Within ML-r²SCAN with spin–orbit coupling, CsRbNa2Li2Bi2 (space group P1) is found to have a r2SCAN gap with the coupling of 0.3 eV. triclinic K₂SiAs₂ (space group P1) was studied in ML-r²SCAN with spin–orbit coupling, where its r2SCAN gap with the coupling equals 1.5 eV. monoclinic Ce₂S₇O₁₇Cl₂ (space group P2/c) was studied in ML-r²SCAN with spin–orbit coupling, where its r2SCAN gap with the coupling equals 0.8 eV. orthorhombic CaMg₂Pt₂O₇ (space group Imm2) was studied in ML-r²SCAN with spin–orbit coupling, where its r2SCAN gap with the coupling equals 1.2 eV. FrBa2Zn2F9 (space group R3m) was studied in ML-r²SCAN with spin–orbit coupling, where its r2SCAN gap with the coupling equals 5.6 eV. Within ML-r²SCAN with spin–orbit coupling, monoclinic K₂BaS₁₂O₁₂ (space group P2/c) is found to have a r2SCAN gap with the coupling of 3.1 eV. rhombohedral Bi₂(SO₄)₃ (space group R-3) was studied in ML-r²SCAN with spin–orbit coupling, where its r2SCAN gap with the coupling equals 3.9 eV. Ag2HgGeTeS3 (space group Cm) was studied in ML-r²SCAN with spin–orbit coupling, where its r2SCAN gap with the coupling equals 0.3 eV.